Estimates from a network trained on simulations for materials that may not exist (not simulated directly):

ML-r²SCAN+rVV10 predicts that the neutral V_{Te} defect in AgCa2Te3 (#164) (Te-rich) has an E_f of 0.7 eV. ML-r2SCAN meta-GGA predicts that the neutral V_{Si} defect in LaSi3 (#221) (Si-rich) has an E_f of -0.3 eV.